# Predictions of a model fitted to DFT for possibly hypothetical materials

formula  space group  system  theory  remark  result
ScSe on an O-terminated diamond (100) substrate  -  -  ML-DFT-r2SCAN  -  energy per unit interface area -5.38 J m-2
CrGaMn2O6  P1  -  ML-DFT-HSE06  -  predicted Eg 2.18 eV
tetragonal Mo5Si3 (110)/cubic ZnAl2O4 (110) interface  -  -  ML-r2SCAN+rVV10  this method failed a lab check  work of interfacial separation 1.92 J m-2
Mg2RbBr5  C2  temperature: 300  ML-DFT-r2SCAN  -  directionally averaged lattice thermal conductivity κl at 300 K for a monoisotopic composition (Peierls–Boltzmann equation, r2SCAN) 0.50 W/m·K
non-crystalline S0.33Ca0.27Se0.27As0.13  -  -  ML-DFT-r2SCAN  a learned potential made the glass  static dielectric constant ε0 12.7
Au15Ag13AlLa  Cmmm  -  ML-DFT-r2SCAN  -  shear modulus 23.7 GPa
LaGa2 on a diamond (110) substrate  -  -  ML-DFT-r2SCAN  -  energy per unit interface area 4.02 J m-2
Sn8Ca3P14  P2_1/c  vacancy on the Sn sublattice (V_Sn)  ML-DFT-HSE06  further charges may be stable  (+/0) donor level above the valence band 0.21 eV
non-crystalline Hf0.75Ta0.17Zr0.08Ox  -  -  ML-r2SCAN with HSE06's shift  a learned potential made the glass; this method failed a lab check  predicted E_Tauc 5.01 eV
Lu(TeO3)F  P21/m  interstitial H  ML-DFT-HSE06  further charges may be stable  (0/-) acceptor level above the valence band 3.24 eV
AuPd4Fe(013)  Pmmm  -  ML-DFT-r2SCAN  -  surface formation energy 1.48 J m-2
orthorhombic SnCa2  -  H at an interstitial site (H_i)  ML-DFT-HSE06  further charges may be stable  (0/-) acceptor level above the valence band 0.04 eV
Zr on a Ga2AsSb (001) substrate  -  -  ML-DFT-r2SCAN  -  energy per unit interface area -1.58 J m-2
non-crystalline Al0.5Si0.23Hf0.17Ti0.1Ox  -  -  ML-r2SCAN with HSE06's shift  a learned potential made the glass; this method failed a lab check  predicted E_Tauc 4.45 eV
PtAg2B2(101)  C2/m  -  ML-DFT-r2SCAN  -  workfunction 4.88 eV
In0.0625Al0.9375As0.3125Sb0.6875/AlSb, strained to GaAs0.1875Sb0.8125 (001)  -  -  ML-HSE06 + spin-orbit coupling  this method failed a lab check  valence band offset ΔEv (positive if lower in AlSb) -0.21 eV